# Learned estimates of DFT results for possibly hypothetical materials (not first-principles results)

Calculations on orthorhombic La₂Cu₃Si (Fmmm) with ML-r2SCAN yield a real part of the relative permittivity at 633 nm of -7.
Calculations on hexagonal Hf₄Zn₃Ni₃Pt (P6/mmm) with ML-r2SCAN yield a real part of the relative permittivity at 633 nm of 0.
Calculations on Mn2AlC (P63/mmc) with ML-r2SCAN yield a real part of the relative permittivity at 633 nm of 8.
Calculations on Pd3Na2Se2 (R-3m) with ML-r2SCAN yield a real part of the relative permittivity at 633 nm of 1.
With ML-r2SCAN, we obtain for trigonal Cr₂Cu₁₀Ge₃Bi₃Pd₆ (P3) a real part of the relative permittivity at 633 nm of -5.
Calculations on cubic Zn₃FeH₃ (Pm-3n) with ML-r2SCAN yield a real part of the relative permittivity at 633 nm of 6.
Calculations on tetragonal Ag₂InSn₂ (P4/mbm) with ML-r2SCAN yield a real part of the relative permittivity at 633 nm of -31.
With ML-r2SCAN, we obtain for monoclinic Y₂PtSi₂ (C2/m) a real part of the relative permittivity at 633 nm of 5.